Estimates, from a fitted model

Columns: ML-estimated average atomic volume [Å^3]; ML-estimated energy of formation [eV/atom]; ML-estimated rigidity modulus [GPa]
RbSrH4Cl3O2 is 17.14 -1.76 10.2
Dy3BMoO9 (P63, #173) is 12.06 -3.22 57
CuC6S2NO5F6 is 14.42 -1.08 6.7
Ba3Si4Ir6O23 is 13.10 -2.03 53
YBS3 is 19.41 -1.46 31.2
Hg3AsS3 is 24.2 -0.20 8.9
CoWH2SO7 (P-1, #2) is 11.14 -1.52 25.6
Cs3TeIO4 is 27.9 -1.68 9.7
ZnSO3 is 12.98 -1.54 26.2
AlCl2PbO2F3 is 16.88 -1.95 17.6
CsTaV2O8 is 17.02 -2.63 27.5
K2SeI6 is 39.9 -0.69 5.7
CuGe0.3Si0.7O3 is 11.85 -2.00 38.9
C6F4Cl5NSTe2 is 19.83 -0.45 4.58
Mn0.2Mg1.8Mo3O8 is 11.01 -2.33 72
Cs3Sb2N3O9Cl6 is 22.7 -1.02 6.1
P-1 AgH4C9Cl3O is 13.68 -0.07 5.5
KVCdTe4 is 34.3 -0.55 7.4
Sr2GeH8O8 is 9.87 -1.73 24.1
RuSO is 12.35 -0.99 131
ordered Cd0.5Mg0.5F2 is 12.00 -3.12 36.4
Eu7B9O24 is 10.82 -3.15 65
ScN2 is 9.99 -1.16 115
La4Fe(SbO5)2 is 15.38 -2.84 38.8
RbAlBr4 is 36.1 -1.69 4.83
BiSCl0.91I0.09 is 25.9 -0.67 14.7
Na2Zn3S4O12 is 13.85 -1.66 18.7
C2/m Cu6PbS2Cl5O8 is 16.72 -1.03 14.2
Gd3Al12Rh4 is 16.98 -0.80 73
CdH5C5S2O5 is 11.50 -0.58 9.5
KAuI0.6Br3.4 is 33.2 -0.81 5.4
BaHoAlO3F2 (P63/m, #176) is 13.99 -3.87 50.1